Surrogate-model predictions

{"compound": "2H-MoS2", "space_group": "P63/mmc", "system": "interstitial Cr next to interstitial Na", "method": "ML-predicted HSE06", "pairing energy (positive = bound) for neutral pair from neutral constituents [eV]": 0.17}